Machine-learning estimates, not calculations

cubic Ni3Si (100)/W (110) [Im-3m] | ML-r2SCAN+rVV10 | ideal work of separation: 5.6 J m-2
I4/mmm XeF2(101) on P3121 Te(10-10) | ML-r2SCAN+rVV10 | ideal work of separation: 0.2 J m-2